Approximate values from a learned model for possibly hypothetical materials

With ML-r2SCAN with HSE06 band edges, we obtain for Hf2Cu on diamond(111) (remark: this method failed a lab check) an electron barrier of 4.13 eV.
Calculations on amorphous Al<sub>2</sub>O<sub>3</sub> covered by largely disordered Au<sub>3</sub>Lu with ML-DFT-r2SCAN (remark: a learned potential made the glass) yield a unrelaxed work of separation of 2.11 J/m².
Calculations on a CaPGe(11-22) slab (P-6m2) with ML-DFT-r2SCAN yield a surface energy of 0.41 J/m².
With ML-r2SCAN with HSE06 band edges, we obtain for interstitial O in HoIr3O6 (C2/m) (in the growth that favours it most) (remark: further charges may be stable) a formation energy with Fermi level in mid gap of 1.20 eV.
With ML-r2SCAN+rVV10 with HSE06 band edges, we obtain for cubic CoSi<sub>2</sub> (110)/orthorhombic AlInN<sub>2</sub> (100) [wurtzite (11-20)] (remark: this method failed a lab check) an electron barrier of 0.42 eV.
Calculations on Ge<sub>5</sub>O<sub>2</sub>N<sub>2</sub> (P2<sub>1</sub>) with ML-DFT-r2SCAN yield an energy of formation of -0.58 eV per atom.
With an ML model of a dielectric-dependent hybrid+SOC, we obtain for a β-Ga<sub>2</sub>O<sub>3</sub>/β-(Al<sub>x</sub>Ga<sub>1−x</sub>)<sub>2</sub>O<sub>3</sub> (x = 0.75) heterostructure on a (001) β-Al<sub>0.5</sub>In<sub>0.5</sub>GaO<sub>3</sub> substrate (remark: this method failed a lab check) a hole barrier from the first layer into the second of 0.29 eV.
Calculations on silver orthoperiodate (P4<sub>3</sub>2<sub>1</sub>2) with ML-DFT-r2SCAN yield an estimated band gap of 0.26 eV.
Calculations on amorphous SiMgYON (30.5 at.% Si, 5.9 at.% Mg, 3.2 at.% Y, 38.1 at.% O and 22.4 at.% N) with ML-DFT-HSE06 (remark: a learned potential made the glass) yield an estimated gap with tail states of 4.46 eV.
With ML-DFT-r2SCAN, we obtain for Ca<sub>2</sub>BeSiF<sub>2</sub> (P6<sub>3</sub>/mmc) a mean electron mass of 0.50 electron masses.
Calculations on HgSc(CO3)2 (P-1, triclinic) with ML-DFT-r2SCAN yield a hole mass of 4.1 m_e.
With ML-DFT-HSE06, we obtain for BaHgTe<sub>2</sub> (I2<sub>1</sub>2<sub>1</sub>2<sub>1</sub>) an estimated band gap of 1.53 eV.
With ML-r2SCAN+rVV10 with HSE06 band edges, we obtain for CoAl (110) bonded to X1 oxyorthosilicate-structured La<sub>2</sub>SiO<sub>5</sub> (−101) an electron barrier of 2.70 eV.
Calculations on a Ti<sub>4</sub>Al<sub>3</sub>Ge<sub>5</sub>(2 1 1) slab (Amm2) with ML-DFT-r2SCAN yield a surface energy of 1.46 J/m².
With ML-DFT-r2SCAN, we obtain for amorphous gallium zinc tin hafnium oxide (Zn/(Ga+Zn+Sn+Hf) = 0.28, Sn/(Ga+Zn+Sn+Hf) = 0.17, Hf/(Ga+Zn+Sn+Hf) = 0.06) (remark: a learned potential made the glass) a static dielectric constant of 13.2.
With ML-DFT-r2SCAN, we obtain for amorphous ScLaON (30.9 at.% Sc, 9.7 at.% La, 56.4 at.% O and 3 at.% N) (remark: a learned potential made the glass) a static dielectric constant of 22.8.